Provenance: each value below was estimated by a machine-learned model emulating the named method, and none was calculated or measured. Some random noise has been added.

Question: For the SiBeV complex in Ge, what is the total binding energy (neutral cluster relative to all its separate neutral parts, positive if bound) in ML-estimated HSE06? Answer: 0.49 eV.
When a pair of adjacent defects in Si (Fd-3m) comprising the Nb-on-Si substitution and an extra Fe atom between lattice sites is treated with ML-estimated HSE06, the binding energy (cost of moving the two defects far apart, all species neutral) is 2.1 eV.
For Rh(111) bonded to MnP-type PtSi(011) with F at a dose of 3.2e14 cm^-2 in between (remark: this method has passed no lab check, and failed one on pairs that react), the work of separation expected from ML-estimated r2SCAN+rVV10 is about 1.9 J/m2.
The value we adopt for the ML-estimated HSE06 pair stabilization energy (energy saved by combining two neutral defects into a neutral complex) of Ta at an interstitial site as a nearest neighbour of C occupying one O site in Ga2O3 is 4.2 eV.
For the vacancy-dopant cluster binding energy (amount by which the neutral cluster lies below all its isolated neutral parts) for the vacancy-centred BeTeV cluster in Ge (Fd-3m), the ML-estimated HSE06 value is about 3.3 eV.
